Estimated by a model fitted to DFT

Ta$_2$Se (001) on a P (010) substrate | ML-estimated r2SCAN+rVV10 (remark: this method failed a lab check: work of separation) | ideal work of separation 0.36 J/m2
CuAu (101) coating on YVO$_4$ (100) | ML-estimated r2SCAN+rVV10 (remark: this method failed a lab check: a work of adhesion's change between two substrates) | ideal work of separation 0.68 J/m2
Fd-3m Si(100) on Pna21 BiInO3(100) | ML-estimated r2SCAN+rVV10 | ideal work of separation 1.86 J/m2
Hf (10-11) on a CuRhO$_2$ (01-12) substrate | ML-estimated r2SCAN+rVV10 (remark: this method failed a lab check: work of separation) | ideal work of separation 4.48 J/m2
Fm-3m Au(110) on Pm-3m ThRh3(100) | ML-estimated r2SCAN+rVV10 | ideal work of separation 2.94 J/m2
Pd$_2$Si (10-10) on a RuO$_2$ (100) substrate | ML-estimated r2SCAN+rVV10 | ideal work of separation 2.26 J/m2
TiAl(101) on Ta-ended TaN(0001) (ε-TaN structure) | ML-estimated r2SCAN+rVV10 (remark: this method has passed no lab check, and failed one on pairs that react) | ideal work of separation 4.94 J/m2
LaRh (001) on a Pb$_2$ZrTiO$_6$ (110) [perovskite (100)] substrate | ML-estimated r2SCAN+rVV10 (remark: this method failed a lab check: work of separation) | ideal work of separation 2.09 J/m2
Ru (0001) on a BaS (100) substrate | ML-estimated r2SCAN+rVV10 (remark: this method failed a lab check: work of separation) | ideal work of separation 1.18 J/m2
CaGa$_4$O$_7$ (110) on a Sb$_2$TeSe$_2$ (0001) substrate | ML-estimated r2SCAN+rVV10 | ideal work of separation 0.44 J/m2
hexagonal Co (0001) on a TlSe (211) substrate | ML-estimated r2SCAN+rVV10 (remark: this method failed a lab check: work of separation) | ideal work of separation 2.02 J/m2
TaN (10-10) (P-62m) on a Ti$_5$Si$_3$ (10-10) substrate | ML-estimated r2SCAN+rVV10 | ideal work of separation 4.5 J/m2
Ni$_3$S$_2$ (21-31) on a KYS$_2$ (10-14) substrate | ML-estimated r2SCAN+rVV10 (remark: this method failed a lab check: work of separation) | ideal work of separation 0.81 J/m2
BaPd (111) on a Pd$_4$S (100) substrate | ML-estimated r2SCAN+rVV10 | ideal work of separation 2.47 J/m2
Fm-3m LiCl(100) on R-3c NdAlO3(10-14) | ML-estimated r2SCAN+rVV10 | ideal work of separation 0.69 J/m2
IrO$_2$ (100) on a WC (10-11) substrate | ML-estimated r2SCAN+rVV10 | ideal work of separation 4.21 J/m2